Estimates, from a fitted model

material=Tl4AlS8 (F-43m, cubic), property=ML-estimated bandgap, value=1.16 electronvolts
The ML-estimated thermal conductivity k of GaIn3S6 is on the order of 1.1 W m⁻¹ K⁻¹.
In what follows, the ML-estimated shear modulus of Sr2TbRb3O7 is taken as 30.0 GPa.
<!-- InBr3O9 ML-estimated highest zone-center phonon frequency: 866 cm^-1 -->
Correction: the ML-estimated volume per atom of La3InWO9 is 13.8 Å³.
P2S3 (RT): ML-estimated fundamental gap = 3.44 electron volts
The ML-estimated Debye temperature of LaAlNiC is close to 390 K.
In the case of NaLi2BAs2O8, the room-temperature ML-estimated incompressibility is 43 GPa.